Estimates, from a fitted model

# ML-estimated Debye temperature [kelvin]; ML-estimated volume per atom [Å³]; ML-estimated thermal conductivity [W/(m K)]; ML-estimated shear modulus [gigapascals]
Co7.79Ni1.21S8 | 420 14.4 5.8 56
CoSiRh | 410 12.1 10.2 91
Y$_{1.99}$Mg$_3$Te$_{0.01}$ | 310 26 14.2 24.7
ZrCo$_4$P$_{12}$ | 630 13.9 9.6 118
Ge0.48Cu2.1Si0.48Cd0.0208Zn1.0192Se4 | 260 21 1.75 28.3
NAl$_2$Co | 610 11.5 29.5 96
Ga2SnTe2S3 | 220 27 1.45 17.2
Mg(NbGe)$_6$ | 440 16.8 7.2 98
Ca2CdO3 | 490 13.5 5.5 67
Cs$_3$Sr$_3$GaN$_4$ (space group P6$_3$mc, #186) | 190 25 1.16 15.0
BaPt$_{1.99}$Pd$_{0.01}$Bi$_2$ | 140 25 11.3 20.0
TeAg$_4$Gd | 180 22 14.3 23.9
Cs$_2$BeZn$_2$PbF$_{10}$ | 240 15.9 0.77 18.6
LuGa$_4$Ru | 310 16.9 18.9 60
NdSi₃Au | 360 18.7 22.5 52
KP$_2$ | 240 27 1.59 9.1
TbNiB | 340 14.8 15.0 50.1
LaMgSi | 330 25 5.1 42.4
HMn4B | 610 9.3 11.9 112
LiH$_4$C$_3$Se$_5$S | 180 17.9 1.49 5.9
Cu$_{0.85}$Ni$_{0.15}$ | 360 11.7 200 54
Li$_{10}$Al$_3$ (space group P-43m, #215) | 400 17.8 24.6 12.3
GeCuSe$_2$ | 240 22 3.12 23.8
Zr$_{0.3}$Co$_{0.7}$ | 360 13.8 13.5 65